Approximate values from a learned model for possibly hypothetical materials (not calculations):

scandium monoselenide (100)/silicon triboride (110) | ML-r2SCAN+rVV10 (remark: this method failed a lab check) | work of separation W_sep 1.68 J/m²